Calculated results with some random noise added

4H-SiC (P63mc), N_C substitutional defect adjacent to B occupying one C site by approximate HSE06 => energy released by the reaction B_C(0) + N_C(+1) → B_C–N_C(+1) -0.29 eV
monoclinic HfO2 (P21/c), single Si atom replacing Hf directly beside the F interstitial by approximate HSE06 (remark: Si_Hf–F_i(+2) can rearrange into a lower defect; Si_Hf–F_i can rearrange into a lower defect; the host may rearrange around Si_Hf–F_i(+2); F_i(+1) can rearrange into a lower defect; F_i can rearrange into a lower defect) => stabilization energy of the pair in Si_Hf(+1) + F_i(+1) → Si_Hf–F_i(+2) 0.42 eV